Compound, Symmetry, System, Method, Remark, Result
tetragonal SiTa, P4/nmm, -, ML-GGA-PBEsol, -, predicted band gap Eg 0.0 eV
langasite-type Ca3Al3NbSi2O14, -, "substitutional As impurity at the Si site (AsSi), growth conditions most conducive to defect formation", ML-r²SCAN with HSE06 band edges, further charges may be stable, formation energy with the Fermi level at midgap 0.1 eV
BeY14HfON15, P4mm, -, ML-r²SCAN+rVV10, -, formation energy per atom -2.0 eV/atom
tetragonal CuGaAl, P4mm, (210) surface plane, an ML model of the study of adsorption in HSE06 (starting from r²SCAN+rVV10's structures), -, hybrid-DFT (HSE06) adsorption energy for *S -1.3 eV
orthorhombic Ni3Ga3Al, Pmm2, "diffusion of interstitial Ga, path: the easiest", ML-r²SCAN on a learned potential's paths, -, migration barrier 0.4 eV
ZrPt3 on CdTe(110), -, -, ML-r²SCAN, -, interfacial energy per unit area (γ_int) 1.1 J/m^2
β-Al0.5In0.25Ga1.25O3/β-(Al0.375Ga0.625)2O3 heterojunction grown on β-Al0.5Ga1.5O3(001), -, -, an ML model of a dielectric-dependent hybrid + SOC, this method failed a lab check, electron barrier from β-Al0.5In0.25Ga1.25O3 into β-Al0.75Ga1.25O3 0.5 eV
"P6322 BaAl2O4(0001) on P-3m1 HfS2(0001), fit 2", -, -, ML-r²SCAN+rVV10 with HSE06 band edges, -, hole barrier from BaAl2O4 into HfS2 0.1 eV
Ti3CoS8 bilayer, -, -, ML-r²SCAN+rVV10, this method failed a lab check, reversible work of separation per unit interface area 0.36 J/m^2
cubic Nb8C7, P4_332, -, ML-DFT-LDA, -, bulk modulus B 289 GPa
Sc2PtAl, P4/mmm, -, ML-r²SCAN, -, bulk modulus B 107 GPa
NbMo4N3, C2/m, "Nb and Mo on each other's sites, charge: 0", ML-r²SCAN, -, energy required to interchange two atoms on nearby lattice sites 0.0 eV